Estimates, from a fitted model

# ML-estimated refractive index; ML-estimated band-gap energy [electron volts]; ML-estimated thermal conductivity [W/(m K)]; ML-estimated Debye temperature θ_D [K]; ML-estimated bulk modulus [gigapascals]
Rb0.85Cs0.15NiF3 | 1.50 5.12 2.8 369 66
NaSn2BiO6 | 2.14 3.15 2.4 445 150
CsSi2YbH2O7 (P21) | 1.61 4.26 2.7 369 59
Ca2Al8CO15 | 1.61 6.52 3.7 599 110
KIn(SiO3)2 | 1.67 5.25 4.1 505 90
calcium titanium sulfide (CaTiS3) | 3.12 0.78 1.0 369 71
Ba5CsCu2SF13 | 1.62 2.93 0.8 246 51
Tl2SnBr6 (Fm-3m) | 2.09 2.78 0.50 122 17